tetragonal Zr<sub>7</sub>Ta<sub>3</sub>VGe<sub>42</sub>W<sub>14</sub> (P4/mmm, No. 123) was studied in ML-GGA-PBEsol, where its Young's modulus equals 298 GPa.
triclinic NiCr<sub>8</sub>Sn<sub>7</sub>F<sub>40</sub> (P1, No. 1) was studied in ML-r²SCAN, where its magnetisation equals 0.191 T.
Within ML-r²SCAN, orthorhombic Fe<sub>3</sub>W<sub>2</sub>Nb<sub>8</sub> (Cmmm, No. 65) is found to have a sunlight absorbed by an opaque piece of 34.6 %.
La2Hf3Cu9 (C222) was studied in ML-r²SCAN, where its reflectance (633 nm) equals 60.9 %.